A fitted model's guesses for real and hypothetical materials (not calculations).

Compound, Symmetry, Functional, Incompressibility [GPa]
La3Mg13Cd24Ni2Pt9, Cmmm, ML-r2SCAN, 78
Zr6Co3N2, P63/mcm, ML-r2SCAN, 152
Ta4Mo3Ru7C9, P3m1, ML-r2SCAN, 325
LiY12ScS16, P63/mmc, ML-r2SCAN, 78